# A fitted model's guesses for known or invented materials (not first-principles results)

Tl3SbS3 (P213), (100) surface by ML-r²SCAN → E_vac − E_VBM 4.9 eV
tetragonal ZrO2(101)/NdSF(001) interface by ML-r2SCAN+rVV10 with HSE06 band edges (remark: 4f levels left out) → VBM of the film relative to the substrate -1.7 eV